Surrogate-model predictions

* hexagonal GeO$_{2}$, W$_\text{Ge}$-Zn$_\text{Ge}$ associate: estimated hybrid DFT (HSE06) binding energy (positive if they attract) (W_Ge(+1) + Zn_Ge(-2) → W_Ge–Zn_Ge(-1)) 1.87 eV
* ordered Hf$_{0.5}$Zr$_{0.5}$O$_{2}$ (#7), F$_\text{O}$-Si$_\text{Hf}$ associate, ordered mixed crystal: ML-predicted hybrid DFT (HSE06) binding energy (positive if they attract) (Fermi level at the host's own trapped hole's level) -0.14 eV
* α-Al2O3 (R-3c), Mg on Al's site next to interstitial F: ML-estimated hybrid DFT (HSE06) (remark: shallow levels aren't counted) transition level above valence band (-1/-2) 2.47 eV
* Si-I, Pd$_\text{Si}$-Sn$_\text{Si}$ associate: ML-predicted hybrid DFT (HSE06) binding energy (positive if they attract) (Pd_Si(-1) + Sn_Si(0) → Pd_Si–Sn_Si(-1)) 0.13 eV
* m-ZrO$_{2}$, As$_\text{Zr}$-Na$_\text{i}$ associate: ML-predicted hybrid DFT (HSE06) binding energy (positive if they attract) (As_Zr(-3) + Na_i(+1) → As_Zr–Na_i(-2)) 1.26 eV
* HfO2 (Pca21), Sr on Hf's site next to interstitial Cr: estimated hybrid DFT (HSE06) binding energy (positive if they attract) (Sr_Hf(-2) + Cr_i(0) → Sr_Hf–Cr_i(-2)) 0.43 eV
* 4H-SiC, Sc$_\text{Si}$-O$_\text{i}$ associate: ML-predicted hybrid DFT (HSE06) (remark: shallow levels aren't counted) transition level below conduction band (0/-1) 2.07 eV
* wurtzite AlN (#186), Ca$_\text{Al}$-Na$_\text{i}$ associate: ML-estimated hybrid DFT (HSE06) binding energy (positive if they attract) (Ca_Al(+1) + Na_i(+1) → Ca_Al–Na_i(+2)) 0.01 eV